{"formula": "MgSe2Zn", "sg": "P-4m2, #115", "xc": "ML-r2SCAN+rVV10", "me* [m0]": 0.182}
{"formula": "Cs3CuSi4", "sg": "Pmmn, #59", "xc": "ML-r²SCAN", "me* [m0]": 0.65}
{"formula": "H4Li12O16Po3Pt", "sg": "Cm, #8", "xc": "ML-r2SCAN+rVV10", "me* [m0]": 1.52}
{"formula": "SrZn2MoN4", "sg": "Ama2", "xc": "ML-r²SCAN", "me* [m0]": 1.35}
{"formula": "AgF6Zn2", "sg": "C2/m, #12", "xc": "ML-r²SCAN", "me* [m0]": 5.0}
{"formula": "OSbSe", "sg": "C2, #5", "xc": "ML-r2SCAN+rVV10", "me* [m0]": 0.48}
{"formula": "H3NaP2S7", "sg": "C2/m, #12", "xc": "ML-r²SCAN", "me* [m0]": 1.23}
{"formula": "BaCs2SnTe4", "sg": "I-42m, #121", "xc": "ML-r2SCAN+rVV10", "me* [m0]": 0.48}
{"formula": "ZnMg3Te4", "sg": "P-43m", "xc": "ML-r²SCAN", "me* [m0]": 0.202}
{"formula": "C14H8N6O2", "sg": "P21/c, #14", "xc": "ML-r2SCAN+rVV10", "me* [m0]": 5.0}
{"formula": "CdCr2O14P4", "sg": "P-1, #2", "xc": "ML-r2SCAN+U", "me* [m0]": 2.76}
{"formula": "C11H15N5O3", "sg": "P-1, #2", "xc": "ML-r2SCAN+rVV10", "me* [m0]": 7.6}